Q: What does ML-r2SCAN+rVV10 with HSE06 band edges give for the Sr<sub>4</sub>P<sub>2</sub>O(001)/HfSe<sub>3</sub>(001) heterointerface, coincidence cell 2?
A: The CBO (film relative to the substrate) is 1.31 eV.

Q: What does ML-r2SCAN+rVV10 with HSE06 band edges give for the KCl(100)/AlGaN<sub>2</sub>(100) [wurtzite (11-20)] heterointerface?
A: The CBO (film relative to the substrate) is -0.22 eV.

Task: estimate the ML-r2SCAN+rVV10 with HSE06 band edges result for P-6m2 InSe(0001) on P63/mmc BaAgSb(0001).
Answer: CBO (film relative to the substrate) -0.86 eV

Task: estimate the ML-r2SCAN+rVV10 with HSE06 band edges result for the cubic GaN(110)/PbZrO<sub>3</sub>(100) heterointerface.
Answer: CBO (film relative to the substrate) -1.01 eV

Task: estimate the ML-r2SCAN+rVV10 with HSE06 band edges result for Pnma BaBr2(001) on Cmcm Sr3Sn2O7(100).
Answer: CBO (film relative to the substrate) 1.07 eV

Task: estimate the ML-r2SCAN+rVV10 with HSE06 band edges result for the Mg<sub>2</sub>NF(101)/CaB<sub>2</sub>O<sub>4</sub>(101) heterointerface.
Answer: CBO (film relative to the substrate) -0.45 eV

Task: estimate the ML-r2SCAN+rVV10 with HSE06 band edges result for the monoclinic BiVO<sub>4</sub>(010)/MoO<sub>3</sub>(100) heterointerface.
Answer: CBO (film relative to the substrate) 1.62 eV

Q: What does ML-r2SCAN+rVV10 with HSE06 band edges give for Fm-3m CsF(100) on Pbam Bi2Al4O9(001)?
A: The CBO (film relative to the substrate) is 1.68 eV.

Q: What does ML-r2SCAN+rVV10 with HSE06 band edges give for Fd-3m Mg2GeO4(111) on Pnma GdScO3(110) (remark: 4f levels left out)?
A: The CBO (film relative to the substrate) is -1.52 eV.

Task: estimate the ML-r2SCAN+rVV10 with HSE06 band edges result for the KCl(110)/AgGaS<sub>2</sub>(101) heterointerface.
Answer: CBO (film relative to the substrate) 2.09 eV

Q: What does ML-r2SCAN+rVV10 with HSE06 band edges give for the AgAlTe<sub>2</sub>(110)/Ga<sub>2</sub>AsP(100) [zincblende (110)] heterointerface?
A: The CBO (film relative to the substrate) is -0.01 eV.

Q: What does ML-r2SCAN+rVV10 with HSE06 band edges give for P63mc InN(0001)B on P-3m1 BaMg2Sb2(0001), fit 2?
A: The CBO (film relative to the substrate) is -1.52 eV.

Q: What does ML-r2SCAN+rVV10 with HSE06 band edges give for the LaOF(101)/KLaO<sub>2</sub>(10-14) heterointerface, coincidence cell 2?
A: The CBO (film relative to the substrate) is 0.53 eV.

Q: What does ML-r2SCAN+rVV10 with HSE06 band edges give for the triclinic HfZrO<sub>4</sub>(001) [baddeleyite (001)]/CdTe(110) heterointerface?
A: The CBO (film relative to the substrate) is 1.42 eV.

Q: What does ML-r2SCAN+rVV10 with HSE06 band edges give for the OsSi(110)/Ge(100) heterointerface?
A: The CBO (film relative to the substrate) is 0.14 eV.

Task: estimate the ML-r2SCAN+rVV10 with HSE06 band edges result for the PrN(100)/FeAs<sub>2</sub>(101) heterointerface (remark: 4f levels left out).
Answer: CBO (film relative to the substrate) -1.02 eV

Q: What does ML-r2SCAN+rVV10 with HSE06 band edges give for the CdCl<sub>2</sub>(0001)/SnO<sub>2</sub>(101) heterointerface?
A: The CBO (film relative to the substrate) is 1.57 eV.

Task: estimate the ML-r2SCAN+rVV10 with HSE06 band edges result for Ibam SiSe2(100) on P63/mmc WSe2(0001).
Answer: CBO (film relative to the substrate) 0.05 eV

Task: estimate the ML-r2SCAN+rVV10 with HSE06 band edges result for the RbMnF<sub>3</sub>(100)/TmN(100) heterointerface (remark: 4f levels left out).
Answer: CBO (film relative to the substrate) 1.82 eV

Task: estimate the ML-r2SCAN+rVV10 with HSE06 band edges result for Pnnm InS(010) on Pnma Ca2GeO4(010).
Answer: CBO (film relative to the substrate) -1.12 eV

Task: estimate the ML-r2SCAN+rVV10 with HSE06 band edges result for the MoSe<sub>2</sub>(0001)/AgAlTe<sub>2</sub>(110) heterointerface.
Answer: CBO (film relative to the substrate) -0.44 eV

Q: What does ML-r2SCAN+rVV10 with HSE06 band edges give for the ZrS<sub>2</sub>(0001)/LaRhO<sub>3</sub>(100) heterointerface?
A: The CBO (film relative to the substrate) is -0.77 eV.

Q: What does ML-r2SCAN+rVV10 with HSE06 band edges give for P63/mmc SrIn2P2(10-10) on I-42d CdSnP2(110)?
A: The CBO (film relative to the substrate) is 0.99 eV.

Task: estimate the ML-r2SCAN+rVV10 with HSE06 band edges result for Fm-3m KF(100) on P-3m1 CaCd2As2(0001).
Answer: CBO (film relative to the substrate) 2.11 eV

Task: estimate the ML-r2SCAN+rVV10 with HSE06 band edges result for Fd-3m C(111) on Pm-3m BaSnO3(110).
Answer: CBO (film relative to the substrate) 4.09 eV

Q: What does ML-r2SCAN+rVV10 with HSE06 band edges give for the YSF(0001)/Ta<sub>3</sub>N<sub>5</sub>(001) heterointerface?
A: The CBO (film relative to the substrate) is 0.68 eV.

Task: estimate the ML-r2SCAN+rVV10 with HSE06 band edges result for Pnnm RuP2(010) on P-3m1 Ge2As2Te5(0001).
Answer: CBO (film relative to the substrate) -0.12 eV

Q: What does ML-r2SCAN+rVV10 with HSE06 band edges give for the HfSe<sub>2</sub>(0001)/Si<sub>3</sub>Ge(112) [diamond structure (110)] heterointerface?
A: The CBO (film relative to the substrate) is -0.13 eV.

Q: What does ML-r2SCAN+rVV10 with HSE06 band edges give for the LaOCl(001)/cubic HfO<sub>2</sub>(111) heterointerface?
A: The CBO (film relative to the substrate) is -0.25 eV.

Q: What does ML-r2SCAN+rVV10 with HSE06 band edges give for the ZnSnSb<sub>2</sub>(100)/rhombohedral Al<sub>2</sub>O<sub>3</sub>(0001) heterointerface?
A: The CBO (film relative to the substrate) is -4.59 eV.

Task: estimate the ML-r2SCAN+rVV10 with HSE06 band edges result for P21/c Ag2SiS3(001) on Fm-3m CeO2(110).
Answer: CBO (film relative to the substrate) 0.46 eV

Task: estimate the ML-r2SCAN+rVV10 with HSE06 band edges result for F-43m AgI(110) on Pbcn Rh2O3(001).
Answer: CBO (film relative to the substrate) 0.06 eV